At the ML-r2SCAN level, Ir9Ta2Zr (No. 123) shows a ρλ along the most favorable axis of 11.7 ×10⁻¹⁶ Ω m².
At the ML-r2SCAN level, Li5Pb2 (No. 166) shows a ρλ along the most favorable axis of 19.0 ×10⁻¹⁶ Ω m².